# Estimates from a network trained on simulations for known or invented materials (not simulated directly)

amorphous Ta53H43Hf4 at 2.213 g/cm³ by ML-DFT-r2SCAN (remark: a learned potential made the glass) → static dielectric constant 17
a-Si₂₆.₄Y₁₄.₂O₂₉.₇N₂₉.₇ by ML-DFT-r2SCAN (remark: a learned potential made the glass) → static dielectric constant 12